Estimates for ideal, clean interfaces

* cubic ScPt(110)/monoclinic MoO₂(100) stack: surrogate r²SCAN+rVV10 work of separation (WoS) 2.73 J m-2